Estimated by a model fitted to DFT

compound	symmetry	system	method	remark	result
α-Al2O3	R-3c	Si on Al's site next to interstitial Cu	ML-estimated HSE06 hybrid DFT	shallow levels aren't counted	transition level below conduction band (0/-2) 0.89 eV
zinc-blende ZnS	F-43m	Ag on Zn's site next to Na on Zn's site	ML-HSE06 hybrid DFT	shallow levels aren't counted	transition level below conduction band (-1/-2) 2.2 eV
rutile germanium(IV) oxide	P4₂/mnm	La-Sb pair (LaGe–SbGe)	surrogate HSE06 hybrid DFT	shallow levels aren't counted	transition level below conduction band (+1/0) 3.17 eV
bixbyite diindium trioxide	-	Cr-Na pair (Crᵢ–Naᵢ)	surrogate HSE06 hybrid DFT	shallow levels aren't counted	transition level below conduction band (+2/+1) 0.48 eV
Si (elemental silicon)	-	interstitial Na atom adjacent to an interstitial vanadium atom	ML-estimated HSE06 hybrid DFT	shallow levels aren't counted	transition level below conduction band (+2/+1) 0.57 eV
monoclinic gallium sesquioxide	-	Li-C pair (Li_Ga–Cᵢ)	ML-predicted HSE06 hybrid DFT	shallow levels aren't counted	transition level below conduction band (0/-1) 0.57 eV
sinoite (disilicon dinitride oxide)	-	Zn-Be pair (Zn_Si–Beᵢ)	ML-estimated HSE06 hybrid DFT	shallow levels aren't counted	transition level below conduction band (+1/0) 5.37 eV
m-hafnium(IV) oxide	-	vacancy-Cu pair (V_Hf–Cuᵢ)	estimated HSE06 hybrid DFT	shallow levels aren't counted	transition level below conduction band (+2/+1) 4.75 eV
monoclinic zirconium(IV) oxide	P2₁/c	C-O pair (C_O–Oᵢ)	estimated HSE06 hybrid DFT	shallow levels aren't counted	transition level below conduction band (+4/+2) 2.61 eV
rutile (titanium(IV) oxide)	-	Cl-Co pair (Clᵢ–Coᵢ)	ML-predicted HSE06 hybrid DFT	shallow levels aren't counted	transition level below conduction band (+2/+1) 1.03 eV
rhombohedral lanthanum aluminium oxide	-	Ti-vacancy pair (TiAl–VLa)	estimated HSE06 hybrid DFT	shallow levels aren't counted	transition level below conduction band (-1/-2) 4.71 eV
4H-SiC	P63mc	Si on C's site next to a vacancy of Si	estimated HSE06 hybrid DFT	shallow levels aren't counted	transition level below conduction band (+2/+1) 2.8 eV
HfZrO₄ (hafnium zirconate)	Pc	Fe-La pair (FeZr–LaHf), ordered arrangement of the alloy atoms	ML-predicted HSE06 hybrid DFT	shallow levels aren't counted	transition level below conduction band (0/-1) 4.55 eV
α-quartz silicon(IV) oxide	P3₂21	Be-Na pair (Be_Si–Naᵢ)	estimated HSE06 hybrid DFT	shallow levels aren't counted	transition level below conduction band (0/-1) 5.83 eV
zinc-blende SiGe	F-43m	F on Ge's site next to Pt on Si's site, an ordered alloy	ML-HSE06 hybrid DFT	shallow levels aren't counted	transition level below conduction band (+1/0) 0.44 eV